A fitted model's guesses for known or invented materials (not calculations):

[ML-r2SCAN] Hf2MoSi2 (P4/mbm): single-crystal elastic constant C12 = 104 GPa
[ML-r2SCAN] Nb2Ti3VN6 (C2/m): single-crystal elastic constant C12 = 153 GPa
[ML-r2SCAN] CuIn2Rh3Zr2 (No. 156): single-crystal elastic constant C12 = 138 GPa
[ML-r2SCAN] RuTi15 (No. 221): single-crystal elastic constant C12 = 90 GPa
[ML-r2SCAN] Al20PrTi2 (No. 227): single-crystal elastic constant C12 = 56 GPa
[ML-r2SCAN] Zr10Pt3Ga3 (P-62m): single-crystal elastic constant C12 = 104 GPa
[ML-r2SCAN+U] As2Cs2HfMn2O11 (No. 2): single-crystal elastic constant C12 = 34 GPa
[ML-r2SCAN] Co2CuPt3Rh2 (No. 139): single-crystal elastic constant C12 = 150 GPa
[ML-r2SCAN] V4InGaC2 (P-6m2): single-crystal elastic constant C12 = 80 GPa
[ML-r2SCAN] Ir2VZn2 (No. 65): single-crystal elastic constant C12 = 125 GPa
[ML-r2SCAN] GaRu3W2 (No. 65): single-crystal elastic constant C12 = 205 GPa
[ML-r2SCAN] Y3Rh3Al2Sn (R3): single-crystal elastic constant C12 = 92 GPa
[ML-r2SCAN+U] AgMoO8P2 (No. 2): single-crystal elastic constant C12 = 26 GPa
[ML-r2SCAN] Ge8VZr2 (No. 123): single-crystal elastic constant C12 = 70 GPa
[ML-r2SCAN] Pd2Ti3V3 (No. 155): single-crystal elastic constant C12 = 102 GPa
[ML-r2SCAN] GeLa5Si2 (No. 140): single-crystal elastic constant C12 = 32 GPa